Machine-learning estimates, not calculations

rutile TiO2, mobile interstitial Ga [+1] by ML-predicted r2SCAN → activation energy for migration 0.91 eV
α-quartz SiO2, -1 state of H atom at an interstitial site by surrogate r2SCAN → migration barrier 0.74 eV
Ta (space group Im-3m), vacancy-mediated Cl diffusion, bcc, on Ta's site, paired with a vacancy of Ta by ML-predicted r2SCAN → migration enthalpy 1.14 eV
Ga2O3 (space group C2/m), diffusing Ge interstitials, q = 0, β-phase by ML-predicted r2SCAN → diffusion barrier 0.61 eV
InP (space group F-43m), Ti migration by the interstitial mechanism, zinc-blende, charge 0 by ML-r2SCAN → energy barrier for diffusion (excluding formation) 1.2 eV
In2O3 (space group Ia-3), Ni migration by the interstitial mechanism, bixbyite, charge +1 by surrogate r2SCAN → kinetic barrier to long-range diffusion 0.67 eV
HfO2 (space group Pca21), Fe migration by the interstitial mechanism, polar orthorhombic, charge +1 by ML-estimated HSE06 → long-range migration barrier 2.13 eV
GaSb, Pd_i(+1), zinc-blende by surrogate r2SCAN → activation energy for migration 0.2 eV
SiC (space group F-43m), interstitial Cl atoms, q = +3, 3C by surrogate r2SCAN → migration barrier 2.59 eV
WSe2, diffusing S interstitials with charge +1, bulk 2H by ML-estimated r2SCAN → migration barrier 0.99 eV
Ge, Cu(Ge) diffusing via V(Ge), q = +2, diamond-cubic by surrogate r2SCAN → long-range migration barrier 0.99 eV
ZnS (space group F-43m), Ti_Zn + V_Zn complex in charge state -2, zinc-blende by surrogate r2SCAN → migration energy 1.57 eV
GaP (space group F-43m), interstitial B diffusion, zinc-blende, charge +3 by ML-r2SCAN → kinetic barrier to long-range diffusion 1.28 eV
rhombohedral LiTaO3, Bi on interstitial sites carrying total charge +1 by surrogate r2SCAN → rate-limiting migration barrier 1.49 eV
ZrO2 (space group P21/c), Sn migration by the interstitial mechanism, monoclinic, charge +2 by ML-estimated HSE06 → migration enthalpy 2.37 eV
NiSi2 (space group Fm-3m), Ru on the Si site paired with a Si vacancy, fluorite-type by ML-estimated r2SCAN → long-range migration barrier 2.04 eV
rutile GeO2, 0 state of S_O bound to a nearest-neighbour O vacancy by ML-predicted HSE06 → long-range migration barrier 4.42 eV
MgO (space group Fm-3m), interstitial antimony diffusion, rock-salt, charge +3 by estimated r2SCAN → long-range migration barrier 2.17 eV
Sc2O3 (space group Ia-3), diffusing As interstitials carrying total charge +3, bixbyite by ML-r2SCAN → kinetic barrier to long-range diffusion 1.94 eV
SrTiO3 (space group I4/mcm), diffusing Ni interstitials in charge state +2, tetragonal by ML-r2SCAN → migration barrier 1.42 eV
SnO2 (space group P42/mnm), bismuth migration by the interstitial mechanism, rutile, charge +3 by ML-estimated r2SCAN → migration barrier 1.47 eV
MoS2 (space group P63/mmc), Ta in interstitial configuration in the +3 charge state, bulk 2H by ML-predicted HSE06 → long-range migration barrier 1.48 eV
hexagonal La2O3, Au interstitial with charge +3 by ML-r2SCAN → energy barrier for diffusion (excluding formation) 1.4 eV
HfSiO4 (space group I41/amd), interstitial silver diffusion, zircon-type, charge +2 by estimated r2SCAN → long-range migration barrier 0.27 eV
ZrN (space group Fm-3m), vacancy-mediated magnesium diffusion, rock-salt, on Zr's site, paired with a vacancy of Zr by ML-predicted r2SCAN → hopping barrier for long-range diffusion 3.67 eV
α-Al2O3, diffusing Ta interstitials in charge state 0 by surrogate r2SCAN → long-range migration barrier 2.22 eV
Si, Fe atom at an interstitial site carrying total charge +3, diamond-cubic by ML-HSE06 → long-range migration barrier 0.96 eV
NiSi, substitutional Pd on the Si sublattice diffusing with a Si vacancy, orthorhombic by surrogate r2SCAN → migration barrier 1.76 eV
AlAs (space group F-43m), Br migration by the vacancy mechanism, zinc-blende, on As's site, paired with a vacancy of As, charge -2 by ML-estimated r2SCAN → activation energy for migration 2.93 eV
BeO (space group P63mc), interstitial S with charge +2, wurtzite by surrogate r2SCAN → migration barrier 1.86 eV
CdTe, W substituting Cd and migrating via a Cd vacancy with charge -2, zinc-blende by estimated r2SCAN → long-range migration barrier 1.52 eV
wurtzite AlN, N-site S with an adjacent N vacancy in the 0 charge state by ML-predicted HSE06 → long-range migration barrier 5.26 eV